Surrogate-model predictions

{"compound": "4H-SiC", "system": "F on C's site next to Mg on Si's site", "method": "ML-predicted HSE06", "binding energy of the pair in charge state 0 [eV]": 3.57}